Machine-learning estimates, not calculations

According to surrogate r²SCAN+rVV10, fcc Al(100)/monoclinic TaAs2(10-1) has a work per unit area to separate the interface into two free surfaces of 1.5 J/m².